Rough figures, taken from calculations and perturbed at random

{"formula": "In2O3", "case": "diffusing Co interstitials carrying total charge +2, bixbyite, unpaired electrons: 3", "xc": "approximate HSE06", "hopping barrier for long-range diffusion (in all three dimensions) [eV]": 1.03}
{"formula": "GeO2", "sg": "P3121", "case": "Li_int with charge +1, α-quartz", "xc": "approximate r2SCAN", "activation energy for migration (along [0 0 1]) [eV]": 0.39}